Estimated by a model fitted to DFT

diamond cubic Si, Te–Be complex (Te_Si–Be_i) | surrogate HSE (remark: shallow levels aren't counted) | donor level (+/0) above E_v 0.97 eV
4H-SiC (P63mc), vanadium (V, which isn't a vacancy) on Si's site next to interstitial Ni | ML-HSE (remark: shallow levels aren't counted) | acceptor level (0/-) above E_v 2.03 eV
monoclinic HfO2 (P21/c), Ta on Hf's site next to interstitial vanadium (V, which isn't a vacancy) | surrogate HSE (remark: shallow levels aren't counted) | acceptor level (0/-) above E_v 4.84 eV
wurtzite GaN (#186), Y–N complex (Y_Ga–N_i) | ML-predicted HSE (remark: shallow levels aren't counted) | acceptor level (0/-) above E_v 2.41 eV
monoclinic Ga2O3, Be–Co complex (Be_i–Co_i) | ML-predicted HSE (remark: shallow levels aren't counted) | transition level (4+/3+) above E_v 1.93 eV
monoclinic ZrO2 (P21/c), Ba on Zr's site next to Te on O's site | ML-estimated HSE (remark: shallow levels aren't counted) | transition level (0/2-) above E_v 2.5 eV